# Surrogate-model predictions for materials that may not exist (not simulated directly)

ML-r2SCAN+rVV10 predicts that monolayer SnSe₂ contacted by NiTe₂ has a unrelaxed work of separation of 0.32 J/m².
ML-r2SCAN with HSE06's shift gives melt-quenched amorphous Hf-Si-Al-O (cation ratio Hf:Si:Al = 54:28:18) (remark: a learned potential made the glass; this method failed a lab check) an estimated Tauc gap of 5.83 eV.
ML-r2SCAN+rVV10 predicts that GeS(100) (Pnma) deposited on Cs₂O(0001) (R-3m) (remark: this method failed a lab check) has a work of separation of 0.32 J/m².
ML-r2SCAN predicts that amorphous SiO2/HfO2 with an oxide layer of 50% Mg and 50% Yb (remark: a learned potential made the glass; this method failed a lab check; the HfO2 is largely crystalline) has a threshold shift of -0.306 V.
ML-RPBE predicts that the (011) orthorhombic Tb₅Sb₄Te surface (space group Immm) has an adsorption energy of N by RPBE of 0.50 eV.
ML-r2SCAN predicts that SrIr2O4 (space group Fd-3m) (at 300 K) has an isotopically pure lattice thermal conductivity of 8.1 W/(m K).
ML-PBEsol gives monoclinic Ta₅MnN₃ (space group Cm) a resistivity at 300 K of 62 μΩ cm.
ML-r2SCAN with HSE06 band edges gives V on Ga's site in GaAs (space group P63mc) (in the growth that favours it most) (remark: further charges may be stable) a formation energy with Fermi level in mid gap of 1.22 eV.
ML-r2SCAN gives a FeCo₂Ga/In₂AsP(110) stack an interface energy of 1.70 J/m².
ML-r2SCAN with HSE06 band edges gives a Zn_Sc center in trigonal ScLiS₂ (space group P3m1) (growth conditions giving the lowest defect formation energy) (remark: further charges may be stable) a formation energy with Fermi level in mid gap of 0.71 eV.
ML-r2SCAN gives Sn and Nb on each other's sites in Mg7Sn2NbN9 (space group P21/m) (charge: 0) an energy to exchange two nearby atoms of 0.29 eV.
ML-r2SCAN+rVV10 with HSE06 band edges predicts that the WSe₂(0001) (P6₃/mmc)/Cu₂ZnSiS₄(110) (Pmn2₁) interface has a valence offset (film less substrate) of 0.29 eV.
ML-r2SCAN+U+rVV10 predicts that tetragonal CrP₃W₃O₁₈ (space group P4mm) (remark: without LO-TO splitting) has a highest zone-center phonon of 1214 cm-1.
ML-r2SCAN+rVV10 with HSE06 band edges predicts that the Ra(110) (Im-3m)/LuVO₄(110) (I4₁/amd) contact (remark: this method failed a lab check) has an electron barrier of 0.38 eV.
ML-r2SCAN+rVV10 with HSE06 band edges predicts that R-3m CdCN2(01-12) on Fm-3m Co(110) has a valence offset (film less substrate) of -0.74 eV.
ML-DD-RSH-CAM gives a Nb_Hf center in orthorhombic strontium hafnium sulfide (space group Pnma) (remark: further charges may be stable) a transition level above valence band (0/-1) of 1.84 eV.